ZnGeP2O7 in C2/c (at 300 K) was studied in ML-r2SCAN meta-GGA, where its phonon frequency at which cumulative κ_lat reaches 90% of the total equals 301 cm⁻¹. BBe3GaO6Sb2Zn3 in P-1 (absolute temperature 300 K) was studied in ML-r2SCAN meta-GGA, where its phonon frequency at which cumulative κ_lat reaches 90% of the total equals 188 cm⁻¹. AuBGe2O6 in C2 (absolute temperature 300 K) was studied in ML-r²SCAN+U, where its phonon frequency at which cumulative κ_lat reaches 90% of the total equals 329 cm⁻¹. Within ML-r2SCAN meta-GGA, BH4In in F-43m (absolute temperature 300 K) is found to have a phonon frequency at which cumulative κ_lat reaches 90% of the total of 129 cm⁻¹. Within ML-r2SCAN meta-GGA, LuO3Sc in P63cm (absolute temperature 300 K) is found to have a phonon frequency at which cumulative κ_lat reaches 90% of the total of 164 cm⁻¹. Cl4K2Zn in Pnma (absolute temperature 300 K) was studied in ML-r2SCAN meta-GGA, where its phonon frequency at which cumulative κ_lat reaches 90% of the total equals 98 cm⁻¹. Within ML-r2SCAN meta-GGA, HfGeO4 in I41/a (at 300 K) is found to have a phonon frequency at which cumulative κ_lat reaches 90% of the total of 256 cm⁻¹. Within ML-r²SCAN+rVV10, CaMnSe2 in P21/c (at 300 K) is found to have a phonon frequency at which cumulative κ_lat reaches 90% of the total of 111 cm⁻¹. Cd2K5O10Sn2Yb in I-4 (absolute temperature 300 K) was studied in ML-r2SCAN meta-GGA, where its phonon frequency at which cumulative κ_lat reaches 90% of the total equals 144 cm⁻¹. CoInMgO4 in Imma (absolute temperature 300 K) was studied in ML-r²SCAN+U, where its phonon frequency at which cumulative κ_lat reaches 90% of the total equals 189 cm⁻¹. Ra6Lu2W3O18 in P-3 (at 300 K) was studied in ML-r2SCAN meta-GGA, where its phonon frequency at which cumulative κ_lat reaches 90% of the total equals 204 cm⁻¹. Fr2S2Te in Cmc21 (absolute temperature 300 K) was studied in ML-r²SCAN+rVV10, where its phonon frequency at which cumulative κ_lat reaches 90% of the total equals 59.4 cm⁻¹. Within ML-r²SCAN+U, FeO10Sr4Te2 in Cmce (absolute temperature 300 K) is found to have a phonon frequency at which cumulative κ_lat reaches 90% of the total of 309 cm⁻¹. Within ML-r2SCAN meta-GGA, BeSe in Fm-3m (absolute temperature 300 K) is found to have a phonon frequency at which cumulative κ_lat reaches 90% of the total of 172 cm⁻¹. Within ML-r2SCAN meta-GGA, BeCN2 in I-4m2 (absolute temperature 300 K) is found to have a phonon frequency at which cumulative κ_lat reaches 90% of the total of 364 cm⁻¹. CuMn3O8 in P-1 (absolute temperature 300 K) was studied in ML-r2SCAN meta-GGA, where its phonon frequency at which cumulative κ_lat reaches 90% of the total equals 223 cm⁻¹. S3SeSnSr3 in Pm-3m (absolute temperature 300 K) was studied in ML-r²SCAN+rVV10, where its phonon frequency at which cumulative κ_lat reaches 90% of the total equals 140 cm⁻¹. Br3CdRb in Pnma (absolute temperature 300 K) was studied in ML-r²SCAN+rVV10, where its phonon frequency at which cumulative κ_lat reaches 90% of the total equals 80 cm⁻¹. Within ML-r2SCAN meta-GGA, AsLi2S4Tl in I-42m (absolute temperature 300 K) is found to have a phonon frequency at which cumulative κ_lat reaches 90% of the total of 202 cm⁻¹. Ba3AcSe7 in Imm2 (at 300 K) was studied in ML-r²SCAN+rVV10, where its phonon frequency at which cumulative κ_lat reaches 90% of the total equals 72.8 cm⁻¹. MnPt3(SO4)6 in C2 (at 300 K) was studied in ML-r2SCAN meta-GGA, where its phonon frequency at which cumulative κ_lat reaches 90% of the total equals 175 cm⁻¹. Cu2FeS3 in Imm2 (at 300 K) was studied in ML-r²SCAN+rVV10, where its phonon frequency at which cumulative κ_lat reaches 90% of the total equals 73.7 cm⁻¹. K8Rb4CaMn2Se12O45 in P-3 (at 300 K) was studied in ML-r²SCAN+U, where its phonon frequency at which cumulative κ_lat reaches 90% of the total equals 126 cm⁻¹. Within ML-r²SCAN+rVV10, CaCu2Se4Si in I-42m (absolute temperature 300 K) is found to have a phonon frequency at which cumulative κ_lat reaches 90% of the total of 100 cm⁻¹.